Surrogate-model predictions

HfSiS(001) on Pd7Se2(001) by ML-estimated r²SCAN+rVV10 → ideal work of separation 1.13 J/m^2
yttrium hexaboride (110) on HgCdO2(11-1) by ML-estimated r²SCAN+rVV10 (remark: this method failed a lab check: work of separation) → ideal work of separation 2.16 J/m^2
LuMg(100) on zirconium silicon selenide (001) by ML-estimated r²SCAN+rVV10 → ideal work of separation 2.17 J/m^2
Pm-3m HoRh(110) on P213 FeSi(110) by ML-estimated r²SCAN+rVV10 (remark: this method failed a lab check: work of separation) → ideal work of separation 3.28 J/m^2
Os(0001) on ZrO2(110) (polar orthorhombic hafnia structure) by ML-estimated r²SCAN+rVV10 (remark: this method failed a lab check: a work of adhesion's change between two substrates) → ideal work of separation 1.97 J/m^2
TiRu(100) on Ti2GaN(10-10) by ML-estimated r²SCAN+rVV10 → ideal work of separation 2.64 J/m^2
gallium antimonide (110) on RbDyO2(0001) by ML-estimated r²SCAN+rVV10 → ideal work of separation 0.25 J/m^2
TbMg(111) on lithium oxide (111) by ML-estimated r²SCAN+rVV10 (remark: this method failed a lab check: work of separation) → ideal work of separation 0.84 J/m^2
ScNi2(110) on platinum(110) by ML-estimated r²SCAN+rVV10 → ideal work of separation 5.59 J/m^2
I4/mcm Mo2B(101) on Pnma Cr3C2(001) by ML-estimated r²SCAN+rVV10 → ideal work of separation 5.09 J/m^2
tantalum(110) on zirconium oxysulfide (110) by ML-estimated r²SCAN+rVV10 (remark: this method failed a lab check: work of separation) → ideal work of separation 2.64 J/m^2
indium monotelluride (110) on YGe3(010) by ML-estimated r²SCAN+rVV10 → ideal work of separation 1.65 J/m^2
gallium arsenide (100) on CZTS(100) by ML-estimated r²SCAN+rVV10 → ideal work of separation 2.79 J/m^2
calcium sulfate (100) on magnesium chloride (0001) by ML-estimated r²SCAN+rVV10 → ideal work of separation 0.21 J/m^2
rutile-structured tin dioxide (100)–indium(101) interface by ML-estimated r²SCAN+rVV10 (remark: this method failed a lab check: a work of adhesion's change between two substrates) → ideal work of separation 1.01 J/m^2
Cmcm ZrSi(010) on Pnma IrGe(001) by ML-estimated r²SCAN+rVV10 → ideal work of separation 2.92 J/m^2
tantalum diboride (10-12) on titanium dioxide (100) [P4_2/mnm] by ML-estimated r²SCAN+rVV10 (remark: this method failed a lab check: work of separation) → ideal work of separation 1.93 J/m^2
Ti6Ge5(011) on germanium selenide (100) by ML-estimated r²SCAN+rVV10 (remark: this method failed a lab check: work of separation) → ideal work of separation 1.94 J/m^2
Gd3NbO7(100) on lead selenide (110) by ML-estimated r²SCAN+rVV10 → ideal work of separation 0.98 J/m^2
tantalum diboride (10-12) on niobium monoboride (010) by ML-estimated r²SCAN+rVV10 → ideal work of separation 5.77 J/m^2
vanadium monoboride (010) on lanthanum monotelluride (100) by ML-estimated r²SCAN+rVV10 → ideal work of separation 2.27 J/m^2
terbium arsenide (100) on titanium disulfide (0001) by ML-estimated r²SCAN+rVV10 (remark: this method failed a lab check: work of separation) → ideal work of separation 0.83 J/m^2
Fm-3m TaN(100) on I4/mmm MoSi2(001) by ML-estimated r²SCAN+rVV10 → ideal work of separation 3.39 J/m^2
chromium antimonide (0001) on indium(101) by ML-estimated r²SCAN+rVV10 → ideal work of separation 1.58 J/m^2
Ba2HfS4(001) on rubidium calcium fluoride (100) by ML-estimated r²SCAN+rVV10 → ideal work of separation 0.6 J/m^2
P6/mmm TiB2(0001) on P6222 TaGe2(10-11) by ML-estimated r²SCAN+rVV10 → ideal work of separation 4.31 J/m^2
BaAg5(0001) on hafnium(0001) by ML-estimated r²SCAN+rVV10 → ideal work of separation 2.84 J/m^2
SrNb4O6(001) on hexagonal silicon nitride (10-10) by ML-estimated r²SCAN+rVV10 (remark: this method failed a lab check: work of separation) → ideal work of separation 2.23 J/m^2
titanium monoselenide (10-10) on fcc cobalt(110) by ML-estimated r²SCAN+rVV10 → ideal work of separation 2.82 J/m^2
nickel carbide (01-12) on Pt5Se4(001) by ML-estimated r²SCAN+rVV10 → ideal work of separation 2.64 J/m^2
Pm-3n V3Ge(100) on I-4 Cu2ZnSnS4(001) by ML-estimated r²SCAN+rVV10 (remark: this method failed a lab check: work of separation) → ideal work of separation 3.02 J/m^2
Co2FeAl(110) on ScAuSn(110) by ML-estimated r²SCAN+rVV10 (remark: this method failed a lab check: work of separation) → ideal work of separation 3.04 J/m^2